Approximate values: calculated results with some random noise added.

The entry for interstitial Be diffusion in bixbyite Y2O3 (2+ charge state) records the approximate DFT (r2SCAN) migration barrier for 3D percolation as about 2.13 eV.
The approximate hybrid DFT (HSE06) data give the interfacial segregation energy relative to bulk AlAs for H as an interstitial at the interface of AlAs on GaAs(001) (1.56×10¹⁴ per cm²) (remark: a nearly equal site gives another shift) as 0.10 eV.
[approximate DFT (r2SCAN)] The complex binding energy ((Si_La-Si_La) (q = -2) from Si_La (q = -1) + Si_La (q = -1), > 0 is attractive) for a defect pair of Si substituting for La and Si substituting for La in hexagonal La2O3 (P-3m1, #164) (remark: the host may rearrange around Si_La–Si_La(-2)) is 0.35 eV.
Here the E_seg relative to the bulk for substitutional Al on Si site 4 (1 Ti and 4 Si neighbors) in layer 2 of the a-Ti0.50Si0.50/Si interface (sample 4) is given by approximate r2SCAN (VASP, relaxed, force limit: 0.01) as about -0.95 eV.
In the case of C2/c Li3TaO4(001) on Fd-3m ZnCr2O4(100), the barrier height for holes going from Li3TaO4 to ZnCr2O4 from approximate r2SCAN+rVV10 with HSE06 band edges is about -0.62 eV.
Approximate DFT (r2SCAN) puts the diffusion barrier in the (1 0 0) plane (upper limit) for interstitial B diffusion in monoclinic ZrO2 (3+ charge state) at about 1.23 eV.
At the approximate r2SCAN with HSE06 band edges level, the p-type SBH for the Ta2Si/c-BN(001) interface (remark: this method failed its lab check) is 3.0 eV.
Approximate DFT (r2SCAN) | Al in place of Ge or Si at the interface of Si0.5Ge0.5 on Ge(001) (0.78×10¹⁴ per cm²) (remark: the alloy is an ordered stand-in) | interfacial segregation energy relative to bulk Si0.5Ge0.5 | -0.21 eV
In this work, the n-type SBH for V3Si on ZnS(110) (remark: this method failed a lab check: a barrier's change between two contacts on one III–V crystal; this method failed a lab check: a barrier's change between two nitrides or other such compounds on Si or Ge) at the approximate r2SCAN with HSE06 band edges level is about 1.8 eV.
What does approximate DFT (r2SCAN) give for the interfacial segregation energy relative to bulk Al0.25Ga0.75As of Al0.25Ga0.75As on (001) GaAs with Sb substitution for As at the interface (1.56 × 10¹⁴ atoms per square centimeter)? -0.1 eV.
